{"formula": "intermetallic CaMgAgRh", "sg": "F-43m", "xc": "ML-r2SCAN", "cohesive energy [eV/atom]": 3.27}
{"formula": "Ac6SbS5", "sg": "C2/m", "xc": "ML-r2SCAN", "cohesive energy [eV/atom]": 5.43}
{"formula": "bismuth sulfide (Bi5S4)", "sg": "C222", "xc": "ML-r2SCAN+rVV10", "cohesive energy [eV/atom]": 3.00}
{"formula": "Hf6Sc4U3TiAs15", "sg": "R3m", "xc": "ML-r2SCAN", "cohesive energy [eV/atom]": 5.32}
{"formula": "HfTi4Ta", "sg": "C2/m", "xc": "ML-r2SCAN", "cohesive energy [eV/atom]": 5.40}
{"formula": "C9H6AuClN3PS3", "sg": "P-1", "xc": "ML-r2SCAN+rVV10", "cohesive energy [eV/atom]": 4.83}
{"formula": "Sn5TeSe5", "sg": "C2/m", "xc": "ML-r2SCAN+rVV10", "cohesive energy [eV/atom]": 3.41}
{"formula": "intermetallic Sc2NiAu4Pd", "sg": "R-3m", "xc": "ML-r2SCAN", "cohesive energy [eV/atom]": 4.43}
{"formula": "La6IrCo", "sg": "Amm2", "xc": "ML-r2SCAN", "cohesive energy [eV/atom]": 4.71}
{"formula": "BaLaPdAu", "sg": "Pmmn", "xc": "ML-r2SCAN+rVV10", "cohesive energy [eV/atom]": 4.38}
{"formula": "Sr2VSiO6", "sg": "Fm-3m", "xc": "ML-r2SCAN", "cohesive energy [eV/atom]": 6.07}
{"formula": "CaAu8Sn2", "sg": "C2/m", "xc": "ML-r2SCAN", "cohesive energy [eV/atom]": 3.48}